Properties predicted by machine learning.

Mg3N2 in R-3m | ML-r2SCAN meta-GGA | universal anisotropy index A^U 2.64
tetragonal GaOF in P41212, no. 92 | ML-r2SCAN meta-GGA | universal anisotropy index A^U 2.18
tetragonal HfTiAs2Cu2In2 in P-4m2, no. 115 | ML-r2SCAN meta-GGA | universal anisotropy index A^U 0.72
orthorhombic PuBa5N4F2 in Amm2, no. 38 | ML-r2SCAN meta-GGA | universal anisotropy index A^U 0.66